Estimates from a network trained on simulations for real and hypothetical materials:

With ML-DFT-r2SCAN, we obtain for the (10-11) facet of hexagonal NaB2 (space group P6/mmm) a work function of 2.81 eV.